ML estimates for known or invented materials:

Li8Mn13O32 (R32); ML-r²SCAN; shear modulus: 63 GPa
Dy4Sc3MoN9 (Pnma); ML-r²SCAN; shear modulus: 104 GPa
Ca12Sc3NiC6 (C2/m); ML-r²SCAN; shear modulus: 16 GPa
Ti4Mo2H3C4 (P4/mmm); ML-r²SCAN; shear modulus: 145 GPa
BeAl4P4Se (Pmn21); ML-r2SCAN+rVV10; shear modulus: 50 GPa
Pt2Al2Ge (P-3m1); ML-r²SCAN; shear modulus: 55 GPa
Zr2Ti2Al5CoAu2 (P4/nmm); ML-r²SCAN; shear modulus: 70 GPa
Ti5Au4C4 (C2/m); ML-r²SCAN; shear modulus: 78 GPa
Zr4Sb6IrSe4 (Cm); ML-r²SCAN; shear modulus: 46 GPa
La2InSn9 (P4/mmm); ML-GGA-PBEsol; shear modulus: 18 GPa
Sr3Ni3Rh4 (I-43d); ML-GGA-PBEsol; shear modulus: 38 GPa
VIr3La2 (P4/mmm); ML-r²SCAN; shear modulus: 43 GPa
Cu2PuO6 (Pnnm); ML-r²SCAN; shear modulus: 42 GPa
Li3Cu4F12 (Im-3); ML-r²SCAN; shear modulus: 36 GPa
Mg2CuGa6 (C2/m); ML-r²SCAN; shear modulus: 16 GPa
Al2Re2O9 (Cmc21); ML-r²SCAN; shear modulus: 98 GPa